Estimates, from a fitted model

For each compound: ML-estimated E_g [eV]; ML-estimated bulk modulus B [GPa]
BaZrSe$_{0.26}$S$_{2.74}$ (Pnma) 1.72 70
AgYBr$_{0.4}$I$_{3.6}$O$_{12}$ 3.21 41.4
Fe$_{0.05}$Ru$_{0.95}$Si 0.24 214
lithium aluminum tin selenide (LiAlSn₃Se₈) 1.64 29.3
InLa$_2$KSO$_4$ 3.51 79
Sr8La3Al3RuO19 2.20 119
Cs$_5$GdMo$_4$O$_{16}$ 3.84 31.4
CdLiAsO$_4$ 4.17 75
BiMgBrO$_2$ 3.46 48.5
In$_{0.9}$Ga$_{0.1}$Sb 0.24 48.0
Zn$_3$HoLaBa$_3$O$_9$ 4.20 107
ZnRbS$_3$ 2.94 25.4
InCu0.9Na0.1Se2 1.19 51
Na4Sr(GeO3)2 (C2) 4.37 59
TaLiS$_3$ 1.15 50
Li$_4$Gd$_4$Rb$_2$Se$_9$ 2.36 37.7